Q: What does ML-r2SCAN and r2SCAN+rVV10 give for BaCaTe2 in I41/amd?
A: The static k value is 13.

Q: What does ML-r2SCAN and r2SCAN+rVV10 give for KCdAs in P-6m2?
A: The static k value is 15.

Task: estimate the ML-DFT (r2SCAN) result for Ca2BN2H in I4/mmm.
Answer: static k value 13

Q: What does ML-DFT (r2SCAN) give for Al6Cr2Bi3O21 in P4/mcc?
A: The static k value is 20.

Task: estimate the ML-DFT (r2SCAN) result for Mg₂SiTe₄ in I-42m.
Answer: static k value 8

Q: What does ML-r2SCAN+U and HSE06 give for Al4VO7 in Cmcm?
A: The static k value is 6.1.

Task: estimate the ML-r2SCANh result for FeInTe₃ in P-43m.
Answer: static k value 14

Task: estimate the ML-r2SCAN+U and HSE06 result for FeAl2WO8 in Cmmm.
Answer: static k value 28